Values estimated by a neural network

cubic TiTaAuIr [No. 216] was studied in ML-r²SCAN, where its CIE 1976 lightness equals 74.7.
Within ML-r²SCAN, Zr4BiSbP2 [P-6m2] is found to have a CIE 1976 lightness of 73.9.
trigonal TiNb14V2Cr [No. 143] was studied in ML-r²SCAN, where its CIE 1976 lightness equals 81.3.
tetragonal BaPtAg2In4 [No. 111] was studied in ML-r²SCAN, where its CIE 1976 lightness equals 83.2.
Within ML-r²SCAN, cubic PdInO [No. 216] is found to have a CIE 1976 lightness of 64.2.
Within ML-r²SCAN, tetragonal MgPtCuAl2 [No. 129] is found to have a CIE 1976 lightness of 87.5.
Within ML-r²SCAN, PdPt3 [C2/m] is found to have a CIE 1976 lightness of 90.0.
Within ML-r²SCAN, rhombohedral Sc4Rh2Pt [No. 166] is found to have a CIE 1976 lightness of 76.6.
monoclinic Ni3Ba4Rh2 [No. 12] was studied in ML-r²SCAN, where its CIE 1976 lightness equals 75.1.
orthorhombic Mg2Ru3Ge5 [No. 72] was studied in ML-r²SCAN, where its CIE 1976 lightness equals 72.3.
orthorhombic Ir2MoGe [No. 58] was studied in ML-r²SCAN, where its CIE 1976 lightness equals 80.0.
Within ML-r²SCAN, monoclinic Mn2GaSb [No. 14] is found to have a CIE 1976 lightness of 77.8.
Within ML-r²SCAN, tetragonal Ca6ZnV [No. 139] is found to have a CIE 1976 lightness of 84.0.
Within ML-r²SCAN, MgZrRh [P4/nmm] is found to have a CIE 1976 lightness of 78.7.
tetragonal AgGaCu6 [No. 123] was studied in ML-r²SCAN, where its CIE 1976 lightness equals 86.2.
orthorhombic Sr2Rh5Ga9 [No. 26] was studied in ML-r²SCAN, where its CIE 1976 lightness equals 77.7.
orthorhombic Y2Rh2Ga [No. 71] was studied in ML-r²SCAN, where its CIE 1976 lightness equals 72.9.
La3RuPt2 [P4/mmm] was studied in ML-r²SCAN, where its CIE 1976 lightness equals 79.0.
Within ML-r2SCAN+rVV10, orthorhombic Sn2TeSe2 [No. 65] is found to have a CIE 1976 lightness of 73.3.
trigonal AcSc4AlIrPd4 [No. 156] was studied in ML-r²SCAN, where its CIE 1976 lightness equals 74.5.
Within ML-r²SCAN, tetragonal La6CoNiSi2 [No. 139] is found to have a CIE 1976 lightness of 76.7.
Within ML-r²SCAN, triclinic La2YSc6Os3 [No. 1] is found to have a CIE 1976 lightness of 76.8.
orthorhombic Ti6Al5Si5 [No. 38] was studied in ML-r²SCAN, where its CIE 1976 lightness equals 77.3.
NbIn4Ga3Te5 [P-6m2] was studied in ML-r²SCAN, where its CIE 1976 lightness equals 77.7.